{"formula": "Ba6SeS5", "sg": "#12", "xc": "ML-r2SCAN+rVV10 shifted to the HSE06 gap", "direct absorption coefficient at 589 nm [per μm]": 0.0}
{"formula": "ZrRh2Pd2", "sg": "#65", "xc": "ML-r2SCAN", "minimum Drude plasma frequency over polarization directions [eV]": 4.00}